Surrogate-model predictions

| Compound | Space group | Case | Theory | Remark | Result |
|---|---|---|---|---|---|
| monoclinic HfO2 | - | Sn_Hf-N_i complex | estimated HSE06 | shallow levels aren't counted | +3/+2 ionization level above the VBM 1.19 eV |
| wurtzite AlN | - | As on Al's site next to interstitial N | ML-HSE06 | shallow levels aren't counted | (+3/+2) level measured from the valence band maximum 0.49 eV |
| quartz (SiO2) | P3221 | F_O-Na_i complex | ML-HSE06 | shallow levels aren't counted | transition level above valence band (+2/0) 3.79 eV |